Within ML-HSE06, Rb2NaWF6 [Fm-3m] is found to have a predicted band gap of 3.34 eV.
Within ML-HSE06, orthorhombic Nb4Pb3BaO17 [Cmcm] is found to have a predicted band gap of 2.63 eV.
MnRu2O5 [Cmcm] was studied in ML-HSE06, where its predicted band gap equals 0.44 eV.
Ni2SiAs [Pbca] was studied in ML-HSE06, where its predicted band gap equals 0.00 eV.
Within ML-HSE06, hexagonal Nb3MnSe3S3 [P6322] is found to have a predicted band gap of 0.00 eV.
Within ML-HSE06, monoclinic CrGaAg2O4 [P2/m] is found to have a predicted band gap of 2.39 eV.
triclinic Mn5Sr6Cl18F7 [P1] was studied in ML-HSE06, where its predicted band gap equals 1.31 eV.
ZnTa2O5 [Cmmm] was studied in ML-HSE06, where its predicted band gap equals 0.11 eV.
Within ML-HSE06, monoclinic AcYFr2S4 [P2/m] is found to have a predicted band gap of 3.13 eV.
Lu2Zn6Th2O6S7 [Pnma] was studied in ML-HSE06, where its predicted band gap equals 3.54 eV.
monoclinic Cr3Au2NaO6 [C2/m] was studied in ML-HSE06, where its predicted band gap equals 2.13 eV.
Within an ML model of an optimally tuned hybrid with spin-orbit coupling, Ca3PdCl4 [C2] is found to have a predicted band gap of 2.31 eV.